Estimated by a model fitted to DFT

Pb(111) deposited on Ta2C(0001) by ML-predicted r2SCAN+rVV10 (remark: this method has passed no lab check, and failed one on pairs that react) → separation work 2.69 J/m²